Estimated by a model fitted to DFT

According to surrogate r2SCAN, Te on interstitial sites, q = -2 in YOF (rhombohedral) has a kinetic barrier to long-range diffusion of 1.7 eV. At the surrogate HSE06 level, Ti occupying one Ga site adjacent to substitutional Te on the As site in zinc-blende GaAs (remark: shallow levels aren't counted) shows a transition level for +2/+1 relative to the VBM of 0.21 eV. At the ML-HSE06 level, substitutional La on the Si site directly beside one Y atom in place of a host Si atom in zircon-type HfSiO4 shows a reaction energy gain for La_Si(+1) + Y_Si(0) → La_Si–Y_Si(+1) of 0.71 eV. According to ML-HSE06, interstitial N with B substituting for C as its nearest neighbour in diamond (C) has a stabilization energy of the pair in B_C(-1) + N_i(+1) + h⁺ → B_C–N_i(+1) of 2.15 eV.